Predictions of a model fitted to DFT for known or invented materials (not first-principles results):

When LuCu$_6$Ta$_7$O$_{22}$ in C2 is calculated with ML-hybrid DFT (HSE06), the predicted bandgap is 3.04 eV. When Cs$_2$Pt(CO$_3$)$_2$ in C2/m is calculated with ML-hybrid DFT (HSE06), the predicted bandgap is 3.15 eV. When CsRb$_2$ScF$_6$ in R32 is calculated with ML-GW (G0W0@r2SCAN), the predicted bandgap is 10.72 eV. We ran ML-hybrid DFT (HSE06) on GeTeSe in Cm and found that its predicted bandgap is 1.07 eV. We ran ML-GW (G0W0@r2SCAN) on Ca$_2$La$_3$Y$_3$MgO$_{12}$ in P6$_3$22 and found that its predicted bandgap is 5.49 eV. We ran ML-hybrid DFT (HSE06) on UO$_2$F$_2$·H$_2$O in P2$_1$/m and found that its predicted bandgap is 4.57 eV. We ran ML-hybrid DFT (HSE06) on Al$_{12}$Sn$_5$Cu$_{12}$ in I$\bar{4}$3m and found that its predicted bandgap is 0.00 eV. We ran ML-GW (G0W0@r2SCAN) on AgCuBeSiTe4 in I-4 and found that its predicted bandgap is 1.11 eV. We ran ML-hybrid DFT (HSE06) on Y$_2$ZnHgTe$_4$S$_8$ in Pm and found that its predicted bandgap is 0.84 eV. We ran ML-hybrid DFT (HSE06) on Cs4TlNiSb4 in No. 62 and found that its predicted bandgap is 1.04 eV. When SrLa$_2$WO$_7$ in P2$_1$/c is calculated with ML-DD-r2SCANH with spin-orbit coupling, the predicted bandgap is 5.28 eV. When Mg14SnBi in I4/mcm is calculated with ML-hybrid DFT (HSE06), the predicted bandgap is 0.00 eV. We ran ML-hybrid DFT (HSE06) on Ti$_4$NSe$_5$ in Pnnm and found that its predicted bandgap is 0.00 eV. We ran ML-hybrid DFT (HSE06) on Cu2CdSiP4 in Pc and found that its predicted bandgap is 1.19 eV. When Mg3Be2Cd3Hg4Se12 in I-42m is calculated with ML-HSEsol, the predicted bandgap is 1.58 eV. When AlIn7Ga8Se8S16 in P-1 is calculated with ML-HSEsol, the predicted bandgap is 2.40 eV.